# Surrogate-model predictions for materials that may not exist

Formula & Symmetry & Theory & Result \\
\hline
Sc$_{2}$AuIn$_{8}$ & P4/mmm & ML-r2SCAN, from the Fermi surface & directionally averaged Drude plasma energy 4.75 eV \\
YAg$_{6}$In$_{6}$ & Immm & ML-r2SCAN & plasma frequency ω$_{p}$ 4.87 eV \\
Y$_{5}$Co$_{6}$Si$_{10}$Mo$_{4}$ & I4/m & ML-r2SCAN & plasma frequency ω$_{p}$ 1.86 eV \\
Tm$_{3}$S$_{2}$ & R-3m & ML-r2SCAN+rVV10, from the Fermi surface & directionally averaged Drude plasma energy 2.85 eV \\
LaRh3As2 & P31 & ML-r2SCAN & plasma frequency ω$_{p}$ 1.49 eV \\
Ru$_{2}$CoN & P4/mmm & ML-r2SCAN & plasma frequency ω$_{p}$ 4.85 eV \\
Rb4CaPu3O8 & R-3m & ML-r2SCAN+U & plasma frequency ω$_{p}$ 0.39 eV \\
Ca$_{2}$Y$_{2}$MgAlGe$_{4}$ & C2/m & ML-r2SCAN & plasma frequency ω$_{p}$ 2.26 eV \\